A fitted model's guesses for materials that may not exist (not simulated directly)

[ML-r2SCAN+rVV10] C19H18ClIrO in No. 144: m_e* = 7.2 mₑ
[ML-r2SCAN] LiInSeS in I212121: m_e* = 0.28 mₑ
[ML-r2SCAN] Ba8Na7TlSbAs7Se24 in No. 147: m_e* = 1.01 mₑ
[ML-r2SCAN] SrRhF6 in Pc: m_e* = 21.8 mₑ
[ML-r2SCAN] AsP5O14 in No. 62: m_e* = 2.40 mₑ
[ML-r2SCAN] Sr2InTaO6 in No. 87: m_e* = 0.85 mₑ
[ML-r2SCAN+rVV10] Ag2ZnSnTe3S in No. 8: m_e* = 0.120 mₑ
[ML-r2SCAN+rVV10] N18H12Cl4 in No. 14: m_e* = 8.3 mₑ
[ML-r2SCAN] FrRb2KV2O7 in No. 12: m_e* = 5.0 mₑ
[ML-r2SCAN+rVV10] CsAgAl2Br8 in No. 147: m_e* = 0.38 mₑ
[ML-r2SCAN] Rb2Be(SeO3)2 in No. 166: m_e* = 2.36 mₑ
[ML-r2SCAN+rVV10] C7H9Cl3GaN in No. 2: m_e* = 7.4 mₑ
[ML-r2SCAN+U+rVV10] MnC8O4F4·4H2O in No. 2: m_e* = 6.0 mₑ
[ML-r2SCAN+rVV10] CsLuCdTe3 in No. 63: m_e* = 0.54 mₑ
[ML-r2SCAN] KBaCeTaO6 in F-43m: m_e* = 23.0 mₑ
[ML-r2SCAN] Sc8VAg4P3O24 in P212121: m_e* = 12.5 mₑ